Estimated by a model fitted to DFT

Immm Na2PtO2(010) on Fm-3m NaBr(100) by estimated r²SCAN+rVV10 => work per unit area to separate the interface into two free surfaces 0.6 J/m^2
Nb(110) on B-ended ScB2(11−21) (aluminium diboride structure) by estimated r²SCAN+rVV10 (remark: this method has passed no lab check, and failed one on pairs that react) => reversible work per unit area to separate the interface into two free surfaces 4.9 J/m^2